- cubic CdCr2Se4 [Fd-3m, No. 227], calculated at 300 K: ML-r²SCAN constant-volume volumetric heat capacity ρc_v 1.7 MJ/(m³ K)